ML estimates for known or invented materials:

Calculations on GeTcS4 (space group P63/m) with ML-r2SCAN yield a bulk elastic modulus of 27 GPa.